A fitted model's guesses for real and hypothetical materials (not simulated directly).

ML-DFT (r2SCAN) run on GdFeO3-type TbGaO3 finished: hole–LO-phonon Fröhlich coupling αh = 4.5
ML-r²SCAN with HSE06 band edges run on GaN (space group Fm-3m), C on N's site, in the growth that favours it most (remark: further charges may be stable) finished: energy of formation for net charge 0 with the electron chemical potential at the VBM = 2.41 eV
ML-DFT (r2SCAN) run on tetragonal NiRh3Au4 (space group P4/mmm, No. 123) finished: S-wave velocity VS = 1.79 km s⁻¹
ML-DFT (r2SCAN) run on YbPtSi2 (space group Cmcm) finished: energy width ΔE of the hyperbolic window = 0.000 eV